Machine-learning estimates, not calculations

Crystal  Method  Remark  Result
Sr₂In₂O₅(100) (Ima2) with a HgIn(101̄4) (R3̄m) overlayer  estimated r2SCAN+rVV10  this method failed a lab check: work of separation  ideal work of separation (W_sep) 1.95 J/m2
Re(0001) in contact with scheelite-structured HfGeO₄(112)  estimated r2SCAN+rVV10  this method failed a lab check: a work of adhesion's change between two substrates  separation work 2.18 J/m2